Note: every value here is a machine-learned estimate of the named method's result; none was calculated or measured. Some random noise has been added.

If ML-estimated r2SCAN is used for an interface between amorphous Al2O3 and Si3Ge(001) containing interstitial Cl (remark: an idealized interface; a learned potential made the glass), the resulting interfacial segregation energy (energy at the preferred interface site, taking the semiconductor interior as zero) is about -2.4 eV.
Within the ML-estimated r2SCAN approximation, the minimum segregation energy (interface minus semiconductor interior, at the most favourable site) for the TaC/SiGe(110) interface with a single S atom replacing Si (remark: an idealized interface) takes the value -2.7 eV.
The ML-estimated r2SCAN value of the bulk-to-interface transfer energy (dopant energy at the best interface site minus that in the semiconductor) for an extra F atom between lattice sites placed at the PdGa5-on-Si(001) interface (remark: an idealized interface) is about -1.2 eV.
For the PdGa/Si(001) heterointerface hosting the Co_i defect (remark: an idealized interface), ML-estimated r2SCAN gives the segregation energy as -1.71 eV.
The entry for the Te-on-Si substitution at the Si(001) face beneath a layer of Hf3Ge2 (U3Si2 type) (remark: an idealized interface) records the ML-estimated r2SCAN interface segregation energy (lowest-energy interface site minus semiconductor bulk site) as -1.9 eV.
The ML-estimated r2SCAN number for the segregation energy per dopant atom of an interface between ScIr (relaxed from COD 1537629) and Si(111) containing Zn at a site normally held by Si (remark: an idealized interface) is -1.6 eV.
Modelling the Ge_Si substitutional defect at the Si(110) face beneath a layer of Au (remark: an idealized interface) with ML-estimated r2SCAN, one finds that the segregation energy is about -0.1 eV.
The ML-estimated r2SCAN result for the bulk-to-interface segregation energy of interstitial Ni in the interfacial region of ReSi/SiGe(001) (remark: an idealized interface) is about -1.7 eV.
For reference, the ML-estimated r2SCAN dopant segregation energy (positive if the dopant prefers the semiconductor interior to every interface site) for substitutional Te on the Si site in the interfacial region of Pd2Ge/SiGe(001) (remark: an idealized interface) is -2.1 eV.
The bulk-to-interface segregation energy that ML-estimated r2SCAN assigns to a single Pt interstitial at the interface of Er5Si3 on Ge(001) (remark: an idealized interface) is -3.3 eV.
For a system consisting of Ge on the Si sublattice at an interface site in the amorphous Y0.6B0.4O1.5/Si(001) stack (remark: an idealized interface; a learned potential made the glass), the ML-estimated r2SCAN interface segregation energy (lowest-energy interface site minus semiconductor bulk site) is 0.2 eV.
Within ML-estimated r2SCAN, the interface segregation energy (lowest-energy interface site minus semiconductor bulk site) for an interface between Ti and Si(001) containing a substitutional Be atom (remark: an idealized interface) comes to -2.5 eV.
Question: For an interface between Pt3Si and Ge(111) containing the Ru_i defect (remark: an idealized interface), what is the interface segregation energy (lowest-energy interface site minus semiconductor bulk site) in ML-estimated r2SCAN? Answer: -2.95 eV.
The dopant segregation energy that ML-estimated r2SCAN assigns to an interface between Ti5Si3 and Ge(001) containing an extra Co atom between lattice sites (remark: an idealized interface) is -2.8 eV.
As for Se on the Si sublattice at the interface of SiGe(001) with an overlayer of Sr5Ge3 (remark: an idealized interface), the interfacial segregation energy (energy at the preferred interface site, taking the semiconductor interior as zero) with ML-estimated r2SCAN comes out at -1.3 eV.
If you need the segregation energy per dopant atom for O at an interstitial site at the interface between Ni3Ge and Si(111) (remark: an idealized interface), ML-estimated r2SCAN gives about 0.6 eV.
According to ML-estimated r2SCAN, the segregation energy (minimum dopant energy over interface sites minus its energy within the semiconductor) for substitutional P on the Si site at the La/Si(001) interface (remark: an idealized interface) equals -1.7 eV.
For an interface between amorphous In0.9P0.1O1.6 and Si(001) containing Cl at an interstitial site (remark: an idealized interface; a learned potential made the glass), the interface segregation energy (referenced to the dopant inside the semiconductor, negative if the best interface site attracts it) at the ML-estimated r2SCAN level of theory is about -5.0 eV.
